Neural-network predictions for known or invented materials (not simulated directly).

We ran ML-DFT-r2SCAN on a MgAu/ZnO (000-1) Schottky contact and found that its γ$_{int}$ is -1.8 J/m^2.
We ran ML-DFT-r2SCAN on Ta on GaN(000-1) and found that its γ$_{int}$ is -0.3 J/m^2.
When a NiSb/AlGaN$_2$ (0001) Schottky contact is calculated with ML-DFT-r2SCAN, the γ$_{int}$ is 1.6 J/m^2.
When a SnP$_3$/Ge (111) Schottky contact is calculated with ML-DFT-r2SCAN, the γ$_{int}$ is 0.4 J/m^2.
We ran ML-DFT-r2SCAN on an Y$_2$In/ZnO (10-10) Schottky contact and found that its γ$_{int}$ is -6.1 J/m^2.
When Cr3Ga on Si(110), with segregated Er is calculated with ML-DFT-r2SCAN, the γ$_{int}$ is 0.6 J/m^2.
We ran ML-DFT-r2SCAN on VSb2 on AlGaN2(0001) and found that its γ$_{int}$ is 1.4 J/m^2.
When a Sc$_3$Si$_5$/GaN (0001) Schottky contact is calculated with ML-DFT-r2SCAN, the γ$_{int}$ is -0.2 J/m^2.
When a CuAl/GaN (000-1) Schottky contact is calculated with ML-DFT-r2SCAN, the γ$_{int}$ is 0.3 J/m^2.
When a Sr/InAlP$_2$ (110) Schottky contact is calculated with ML-DFT-r2SCAN, the γ$_{int}$ is -2.0 J/m^2.
When a Hf$_2$Ni/ZnO (10-10) Schottky contact is calculated with ML-DFT-r2SCAN, the γ$_{int}$ is -4.4 J/m^2.
When a ZrZn$_2$/AlSb (001) Schottky contact is calculated with ML-DFT-r2SCAN, the γ$_{int}$ is 0.5 J/m^2.
When a Mo$_3$S$_4$/4H-SiC (0001) Schottky contact is calculated with ML-DFT-r2SCAN, the γ$_{int}$ is 1.9 J/m^2.
We ran ML-DFT-r2SCAN on an YIr$_2$/Si (111) Schottky contact, with B segregated at the interface and found that its γ$_{int}$ is -0.1 J/m^2.
We ran ML-DFT-r2SCAN on a RhSi/In$_2$AsP (110) Schottky contact and found that its γ$_{int}$ is 1.1 J/m^2.
When a Pt$_2$Ga$_3$/ZnS (110) Schottky contact is calculated with ML-DFT-r2SCAN, the γ$_{int}$ is 1.0 J/m^2.
We ran ML-DFT-r2SCAN on a Gd$_3$Si$_5$/BeTe (110) Schottky contact and found that its γ$_{int}$ is -0.2 J/m^2.
When IrSn2 on CdSe(000-1) is calculated with ML-DFT-r2SCAN, the γ$_{int}$ is 0.8 J/m^2.
We ran ML-DFT-r2SCAN on ZrMo2 on AlGaN2(0001) and found that its γ$_{int}$ is -0.8 J/m^2.
When Er on 3C-SiC(001) is calculated with ML-DFT-r2SCAN, the γ$_{int}$ is 0.8 J/m^2.
We ran ML-DFT-r2SCAN on a ZrNi$_2$Ga/AlGaAs$_2$ (001) Schottky contact and found that its γ$_{int}$ is 0.4 J/m^2.
When a ZrOs$_2$/6H-SiC (000-1) Schottky contact is calculated with ML-DFT-r2SCAN, the γ$_{int}$ is 1.1 J/m^2.
When a ScIr/6H-SiC (0001) Schottky contact is calculated with ML-DFT-r2SCAN, the γ$_{int}$ is 1.7 J/m^2.
We ran ML-DFT-r2SCAN on a Hf$_5$Si$_3$/Si (110) Schottky contact, with Er segregated at the interface and found that its γ$_{int}$ is 0.4 J/m^2.
When a CoSn$_2$/SiGe (110) Schottky contact is calculated with ML-DFT-r2SCAN, the γ$_{int}$ is 0.7 J/m^2.
We ran ML-DFT-r2SCAN on a Pb/AlP (110) Schottky contact and found that its γ$_{int}$ is 0.9 J/m^2.
When a HfW$_2$/InAlAs$_2$ (110) Schottky contact is calculated with ML-DFT-r2SCAN, the γ$_{int}$ is 0.8 J/m^2.
We ran ML-DFT-r2SCAN on an AuCu/ZnS (001) Schottky contact and found that its γ$_{int}$ is 1.0 J/m^2.
We ran ML-DFT-r2SCAN on a ScCu/Ge (100) Schottky contact and found that its γ$_{int}$ is -1.0 J/m^2.
When VSi2 on InAlP2(001) is calculated with ML-DFT-r2SCAN, the γ$_{int}$ is 1.5 J/m^2.
When an OsB$_2$/AlSb (001) Schottky contact is calculated with ML-DFT-r2SCAN, the γ$_{int}$ is 1.3 J/m^2.
When ScZn on AlGaAs2(001) is calculated with ML-DFT-r2SCAN, the γ$_{int}$ is -0.5 J/m^2.